Compound  Space group  Functional  Remark  Result
Fm-3m sodium telluride (110) grown on I4/mmm Sm2O2Te (101)  -  ML-r²SCAN+rVV10 with HSE06 band edges  4f levels left out  valence offset (film less substrate) -0.49 eV
PbTaF7  P2_1/m  ML-r2SCAN meta-GGA  -  static permittivity 21.4